- RbMgScF₆ (space group Imma): ML-r2SCAN meta-GGA elastic constant (C13) 33 GPa